Formula	Space group	Functional	ΔH_f [eV atom⁻¹]
Tc15CrZr4BeSc3	P3m1	ML-r2SCAN	-0.28